cubic ZnTe (110) covered by B1 NdTe (100) | ML-r2SCAN+rVV10 with HSE06 band edges (remark: this method failed a lab check; 4f levels left out) | electron barrier 0.83 eV